props['AlCoZr (No. 216)']['ML-estimated thermal conductivity'] = '9.8 W/m·K'

The tabulated ML-estimated thermal conductivity of Sc0.64Yb1.36Si2O7 is 5.4 W/mK.